Task: estimate the ML-r²SCAN+rVV10 result for rhombohedral Cs₅Rb₃Cl₈ (space group R3̄m) (evaluated at temperature T = 300 K).
Answer: median lifetime of heat-carrying phonons 9.7 ps

Q: What does ML-r²SCAN+U+rVV10 give for hexagonal Cs₃Au₂Br₉ (space group P6₃/mmc) (evaluated at temperature T = 300 K)?
A: The median lifetime of heat-carrying phonons is 7.6 ps.

Task: estimate the ML-r²SCAN+rVV10 result for rhombohedral CdIn₄As₄S (space group R3m) (evaluated at temperature T = 300 K).
Answer: median lifetime of heat-carrying phonons 119 ps

Task: estimate the ML-DFT (r2SCAN) result for rhombohedral Cs₂Pa₃PuO₁₂ (space group R3̄m) (evaluated at temperature T = 300 K).
Answer: median lifetime of heat-carrying phonons 3.25 ps

Q: What does ML-r²SCAN+U give for orthorhombic CaCe₂O₄ (space group Pnma) (evaluated at temperature T = 300 K)?
A: The median lifetime of heat-carrying phonons is 3.59 ps.

Task: estimate the ML-DFT (r2SCAN) result for Pb3LaIrO6 (space group R-3c) (at 300 K).
Answer: median lifetime of heat-carrying phonons 7.4 ps

Q: What does ML-r²SCAN+rVV10 give for tetragonal Cs₃Ba₇Hg₂As₇ (space group P4mm) (evaluated at temperature T = 300 K)?
A: The median lifetime of heat-carrying phonons is 10.9 ps.

Task: estimate the ML-DFT (r2SCAN) result for tetragonal Zn₃MoN₄ (space group P4/mbm) (evaluated at temperature T = 300 K).
Answer: median lifetime of heat-carrying phonons 52 ps

Task: estimate the ML-r²SCAN+rVV10 result for cubic Sn₅Ge₃Te₂S₁₀ (space group F4̄3m) (evaluated at temperature T = 300 K).
Answer: median lifetime of heat-carrying phonons 14.6 ps

Task: estimate the ML-DFT (r2SCAN) result for monoclinic C₂₀H₂₂O₆ (space group C2) (evaluated at temperature T = 300 K).
Answer: median lifetime of heat-carrying phonons 4.09 ps

Q: What does ML-r²SCAN+rVV10 give for monoclinic Cs₃Rb₄Na₃NiP₄ (space group P2₁/m) (evaluated at temperature T = 300 K)?
A: The median lifetime of heat-carrying phonons is 7.0 ps.

Task: estimate the ML-r²SCAN+rVV10 result for NaIn5Se8 (space group P-42m) (at 300 K).
Answer: median lifetime of heat-carrying phonons 15.5 ps

Task: estimate the ML-DFT (r2SCAN) result for orthorhombic SrSc₂S₄ (space group Cmcm) (evaluated at temperature T = 300 K).
Answer: median lifetime of heat-carrying phonons 5.4 ps

Q: What does ML-DFT (r2SCAN) give for orthorhombic La₄P₃O₄ (space group Amm2) (evaluated at temperature T = 300 K)?
A: The median lifetime of heat-carrying phonons is 17.6 ps.

Q: What does ML-DFT (r2SCAN) give for CsScO2 (space group I41/amd) (at 300 K)?
A: The median lifetime of heat-carrying phonons is 2.53 ps.

Q: What does ML-r²SCAN+rVV10 give for orthorhombic KLiTe₂ (space group Pnma) (evaluated at temperature T = 300 K)?
A: The median lifetime of heat-carrying phonons is 7.0 ps.